crystal	theory	remark	per-atom formation energy [eV atom⁻¹]
amorphous Hf59Nb30Ge11 oxide	ML-r2SCAN+rVV10	a learned potential made the glass	-3.2
glassy Ta–Ge–As (40 at.% Ta, 31 at.% Ge and 29 at.% As)	ML-r2SCAN+rVV10	a learned potential made the glass	-0.2